Machine-learning estimates for materials that may not exist (not calculations):

ML-r2SCAN+rVV10 gives monoclinic W(PO₄)F (space group C2/c) (remark: without LO-TO splitting) an ω_max(Γ) of 1157 1/cm.